{"formula": "Sr2Ca(PO4)2", "sg": "R-3m", "xc": "ML-r²SCAN+rVV10, with HSE06's ε∞", "ε(0)": 17}
{"formula": "La2MgO6Sn (0 0 1) surface", "sg": "C2/m", "xc": "ML-r²SCAN+D4", "ionization potential (IP) [eV]": 5.0}
{"formula": "rhombohedral Sb (0001)/fergusonite NdNbO4 (22-1) Schottky contact", "xc": "ML-r²SCAN+rVV10 with HSE06 band edges", "remark": "this method failed a lab check; 4f levels left out", "electron Schottky barrier [eV]": 1.6}
{"formula": "Au2GeTa (1 1 0) surface", "sg": "Fm-3m", "xc": "ML-RPBE", "RPBE ΔE_ads(*H) [eV]": -0.2}
{"formula": "In0.25Ga0.75P/Al0.8125Ga0.1875As0.125P0.875 on GaAs(001)", "xc": "ML-HSE06 with spin–orbit coupling", "remark": "this method failed a lab check", "valence band lineup (first layer measured from the second layer) [eV]": 0.3}
{"formula": "orthorhombic ZrGe2 (010) grown on cubic La2O3 (110)", "xc": "ML-r²SCAN+rVV10", "remark": "this method failed a lab check", "interface separation energy [J/m^2]": 1.4}
{"formula": "Cmc21 Ge2ON2(110) on Pm-3m SrZrO3(100)", "xc": "ML-r²SCAN+rVV10 with HSE06 band edges", "valence band lineup (film measured from the substrate) [eV]": -0.2}
{"formula": "glassy Ca0.7Zr0.3O1.3", "xc": "ML-r²SCAN+rVV10", "remark": "a learned potential made the glass", "density [g/cm³]": 3.7}
{"formula": "BaCa7Ga4Nb4O24 (11-20) surface", "sg": "P3m1", "xc": "ML-r²SCAN", "ionization potential (IP) [eV]": 6.4}
{"formula": "In5Bi4S", "sg": "I4/m", "xc": "ML-r²SCAN+rVV10", "shear modulus [GPa]": 19}
{"formula": "B3CrNa3O28S6", "sg": "P2/c", "xc": "ML-r²SCAN+U+rVV10 and PBEsol+U", "ε(0)": 7}
{"formula": "MgO6TeTi", "sg": "Pmn2_1", "xc": "ML-r²SCAN+U and HSE06", "ε(0)": 19}
{"formula": "As5BaLa6Sn2Te3Th3", "sg": "C2/m", "xc": "ML-r²SCAN+rVV10", "incompressibility [GPa]": 66}
{"formula": "stannite Cu2CdSnTe4 (101)/monoclinic LuNbO4 (010) heterointerface", "xc": "ML-r²SCAN+rVV10 with HSE06 band edges", "valence band lineup (film measured from the substrate) [eV]": 3.8}
{"formula": "Tl (0001) deposited on BN (110) (zinc blende type)", "xc": "ML-r²SCAN+rVV10", "remark": "this method failed a lab check", "work of interfacial separation per unit area [J/m^2]": 0.4}
{"formula": "Ac2C2N4O (1 1 0) surface", "sg": "C2/c", "case": "from the bulk band edges", "xc": "ML-r²SCAN", "ionization potential (IP) [eV]": 5.7}
{"formula": "Sb (0001) deposited on delafossite-type PdCoO2 (01−12)", "xc": "ML-r²SCAN+rVV10", "remark": "this method failed a lab check", "work of interfacial separation per unit area [J/m^2]": 0.8}
{"formula": "KNa2O8SiV3", "sg": "Pmn2_1", "xc": "ML-r²SCAN", "ε(0)": 11}
{"formula": "MnRh7Bi2As2", "sg": "I4/mmm", "xc": "ML-r²SCAN", "formation energy per atom [eV/atom]": -0.3}
{"formula": "CsO2Rh", "sg": "R-3m", "case": "N_{O} center", "xc": "ML-HSE06", "remark": "further charges may be stable", "(0/−) acceptor level above the valence band [eV]": 1.5}
{"formula": "Ca5Te6Zn", "sg": "C2/m", "case": "V_{Te} center", "xc": "ML-r²SCAN+rVV10 with HSE06 band edges", "remark": "further charges may be stable", "(+/0) donor level above the valence band [eV]": 1.4}
{"formula": "glassy Zn0.52In0.34Sn0.14Ox", "xc": "ML-r²SCAN", "remark": "a learned potential made the glass", "static relative permittivity": 15}
{"formula": "InMo2N3", "sg": "P21", "case": "(001) surface", "xc": "ML-r²SCAN", "electron work function [eV]": 3.9}
{"formula": "Au3In5Pt2Tm6", "sg": "P3m1", "xc": "ML-r²SCAN", "incompressibility [GPa]": 94}
{"formula": "AsGaOSr (0 1 0) surface", "sg": "Cmcm", "xc": "ML-r²SCAN", "γ_surf [J/m^2]": 0.6}
{"formula": "NiZn on an InAlP2 (110) substrate", "xc": "ML-r²SCAN with HSE06 band edges", "remark": "this method failed a lab check", "electron Schottky barrier [eV]": 1.0}
{"formula": "Rh (111) deposited on Ti-terminated orthorhombic perovskite-type CaTiO3 (010)", "xc": "ML-r²SCAN+rVV10", "remark": "this method failed a lab check", "work of interfacial separation per unit area [J/m^2]": 1.7}
{"formula": "Zr2VPd9", "sg": "P4/mmm", "xc": "ML-HSE06", "estimated band-gap energy [eV]": 0.0}
{"formula": "CrNi6Pt2", "sg": "C2/m", "xc": "ML-r²SCAN", "incompressibility [GPa]": 209}
{"formula": "glassy hafnium sodium oxynitride (Na/(Hf+Na) = 0.4, N/(N+O) = 0.62)", "xc": "ML-r²SCAN", "remark": "a learned potential made the glass", "static relative permittivity": 17}
{"formula": "SiC (110) [F-43m]/monoclinic LuNbO4 (110) heterointerface", "xc": "ML-r²SCAN+rVV10 with HSE06 band edges", "valence band lineup (film measured from the substrate) [eV]": 2.2}
{"formula": "Hf2Mo3Si (10-11) surface", "sg": "P6_3/mmc", "xc": "ML-r²SCAN", "γ_surf [J/m^2]": 2.6}